Approximate values from a learned model for real and hypothetical materials (not simulated directly):

crystal & functional & remark & predicted Tauc gap [eV] \\
\hline
melt-quenched amorphous B$_{0.43}$Ta$_{0.3}$Si$_{0.27}$O$_{1.935}$ & ML-r2SCAN with HSE06's shift & a learned potential made the glass; this method failed a lab check & 5.2 \\
amorphous 86.7MgO-11.2WO$_3$-2Nb$_2$O$_5$ (mol%) & ML-r2SCAN with HSE06's shift & a learned potential made the glass; this method failed a lab check & 4.3 \\